Learned estimates of DFT results for materials that may not exist (not simulated directly).

We ran ML-r²SCAN on the (101) face of monoclinic SrIn2As2 [P2/m] (from the bulk band edges) and found that its VBM depth below vacuum is 3.4 eV. We ran ML-r²SCAN on the (110) face of orthorhombic Y3InS6 [Cmc21] (from the bulk band edges) and found that its VBM depth below vacuum is 6.1 eV. When the (011) face of orthorhombic BaLa2NiO5 [Immm] (from the bulk band edges) is calculated with ML-r²SCAN+U, the VBM depth below vacuum is 3.0 eV. When the (310) face of orthorhombic Y3VO7 [C2221] (from the bulk band edges) is calculated with ML-r²SCAN, the VBM depth below vacuum is 6.3 eV. When the (10-14) face of rhombohedral CdSb2Se2S2 [R-3m] (from the bulk band edges) is calculated with ML-r²SCAN+rVV10, the VBM depth below vacuum is 4.8 eV. We ran ML-HSE on the (11-1) face of monoclinic Y2WO6 [P2/c] (from the bulk band edges) and found that its VBM depth below vacuum is 7.9 eV. We ran ML-HSE on the (11-23) surface of Ca4NbSbO9 [R-3m] (from the bulk band edges) and found that its VBM depth below vacuum is 6.7 eV. We ran ML-HSE on the (-111) face of triclinic LaLuTeO6 [P-1] (from the bulk band edges) and found that its VBM depth below vacuum is 7.8 eV. When the (110) face of monoclinic AgHo(SO4)2 [C2/m] (from the bulk band edges) is calculated with ML-HSE (remark: 4f levels left out), the VBM depth below vacuum is 8.6 eV. When the (100) face of monoclinic Th2TiCO8 [Pc] (from the bulk band edges) is calculated with ML-HSE, the VBM depth below vacuum is 7.9 eV. When the (010) face of triclinic C17H10BrNO3 [P-1] (from the bulk band edges) is calculated with ML-HSE, the VBM depth below vacuum is 5.9 eV. When the (010) face of monoclinic NaB4N4H [P21/c] (from the bulk band edges) is calculated with ML-r²SCAN, the VBM depth below vacuum is 4.4 eV.